Properties predicted by machine learning for possibly hypothetical materials (not simulated directly):

ML-r2SCAN gives one iron and one manganese atom with their lattice sites swapped in Mn2FeAu3 (P4/mmm) (charge: 0) an energy required to interchange two atoms on nearby lattice sites of 0.13 eV.
an ML model of the study of adsorption in HSE06 (starting from r²SCAN's structures) gives the (001) surface of Pt2Pd2Si (I4/mmm) an adsorption energy E_ads of N at the HSE06 level of 1.14 eV.
ML-r2SCAN predicts that the (0001) surface of SrTa2O3(PO4)2 (R-3m) has a VBM depth below vacuum of 5.60 eV.
ML-r²SCAN+rVV10 with HSE06 band edges gives trigonal BaMg2As2 (0001) on a tetragonal BaTiO3 (110) substrate a valence band discontinuity ΔE_v (positive if higher in BaMg2As2) of 3.09 eV.
ML-r2SCAN gives Li2ZnZrSe4 (P-42m) a modulus of elasticity in shear of 8.4 GPa.
ML-r²SCAN+rVV10 gives hexagonal Zr (0001) on top of cubic CsPbCl3 (110) (remark: this method failed a lab check) a W_sep of 1.67 J m⁻².
ML-r2SCAN predicts that SrNi4Sb2 (Ama2) has a predicted VBM–CBM gap of 0.00 eV.
ML-HSE06 gives H_i in Ru2Ge3 (Pbcn) (remark: further charges may be stable) a (+1/0) CTL above the VBM of 0.86 eV.
ML-r2SCAN gives Ca2NiSi2 (C2/m) an unscreened plasma frequency of 3.26 eV.
ML-r²SCAN+rVV10 gives Rb3AsSe3 (P213) an effective hole mass of 14.9 mₑ.
ML-r2SCAN gives ZrOs on SiGe(110) an interface energy of 0.66 J m⁻².
ML-r²SCAN+rVV10 gives amorphous Ga45In31W24 oxide (remark: a learned potential made the glass) a Young's modulus E of 78 GPa.